Crystal	Space group	Case	Theory	Result
HgCdO$_2$(11-1) on a BiF$_3$(101) substrate	-	-	ML-r2SCAN+rVV10	shortest interfacial contact distance 2.24 angstrom
Au$_2$ZnSiSeS$_3$	P-3m1, No. 164	at T = 300 K	ML-DFT (r2SCAN)	tunnelling contribution as a percentage of thermal conductivity 5.4
Li$_2$CuNbSe$_2$S$_2$	Cmm2, No. 35	-	ML-DFT (r2SCAN)	F$_{vib}$ including zero-point energy at 1000 K -360 meV per atom
ZnIn$_2$CoNi$_{15}$O$_{21}$	P4/mmm, No. 123	-	ML-r2SCAN+U shifted to the HSE06 gap	refractive index perpendicular to the c axis at 589 nm 2.37
HfAuCuGa	F-43m, No. 216	-	ML-DFT (r2SCAN)	maximum spin moment within an atomic sphere 0.24 Bohr magnetons
Rb$_2$NaFeCl$_6$	Fm-3m, No. 225	-	ML-r2SCAN+U+rVV10 shifted to the HSE06 gap	refractive index extrapolated to infinite wavelength 1.77
Ca$_{24}$Ta$_8$O$_{43}$	P1, No. 1	-	ML-DFT (r2SCAN)	electron DOS mass m$_{de}$ 3.2 m₀
Cu$_2$ZnTiSe$_4$	I-42m, No. 121	at T = 300 K	ML-DFT (r2SCAN)	frequency at 90% cumulative lattice thermal conductivity 68.5 cm^-1
Sc$_5$Ti$_2$Te$_2$	Cmce, No. 64	-	ML-DFT (r2SCAN)	ρ$_{0λ}$ along the best axis 34.1 ×10⁻¹⁶ Ω m²
YWN$_2$	Pnma, No. 62	-	ML-DFT (r2SCAN)	lowest bulk plasmon energy 16.6 eV
BaMnNb$_2$O$_8$	P-3, No. 147	-	ML-r2SCAN+U	average speed of sound 2.92 km/s
Ta$_4$Nb$_2$Ga$_4$O$_{21}$	R-3c, No. 167	-	ML-r2SCAN shifted to the HSE06 gap	589 nm refractive index 2.20
hexagonal ErNi3Ga2	P6/mmm	-	ML-DFT (r2SCAN)	stiffness coefficient c$_{11}$ 229 GPa
In$_2$AlN$_3$	Cc, No. 9	at T = 300 K	ML-DFT (r2SCAN)	c-axis lattice thermal conductivity 50 W/m·K
Ti2Ni2SnC2	P4/m	-	ML-DFT (r2SCAN)	spin polarisation of the current 6 %
LaMgVIr$_3$	I-4, No. 82	-	ML-DFT (r2SCAN)	solar absorptance at zero transmittance 41.4 %
CuHf2O5	Cmcm	neutral Cu vacancy, Cu-rich	ML-DFT (r2SCAN)	variation of the total magnetic moment 1.07 Bohr magnetons
AuTiIr2	P4/mmm	-	ML-DFT (r2SCAN)	bulk/shear modulus ratio 2.39
Lu$_3$Sc$_3$Ga$_8$O$_{21}$	P2$_1$/c, No. 14	V$_{\mathrm{Ga}}^{0}$, gallium-rich environment	ML-DFT (r2SCAN)	unrelaxed formation energy E$_f$ 10.1 eV
InAlTeO$_6$	P-31c, No. 163	-	ML-DFT (r2SCAN)	density ρ 6.08 g/cm^3
Hf5Ge4	I4/mmm	-	ML-DFT (r2SCAN)	E$_{form}$ (SOC) -0.67 eV atom⁻¹
CuSnSbO$_6$	P4$_2$nm, No. 102	-	ML-DFT (r2SCAN)	stiffness coefficient c$_{11}$ 261 GPa
YMg2SbO6	R3	-	ML-DFT (r2SCAN)	hole polaron stabilization energy 444 meV
interface of In$_{0.75}$Ga$_{0.25}$As with AlAs$_{0.5}$P$_{0.5}$ on a (001) GaAs substrate	-	-	ML-HSE06 + spin-orbit coupling	estimated band gap of AlAs$_{0.5}$P$_{0.5}$ 1.91 eV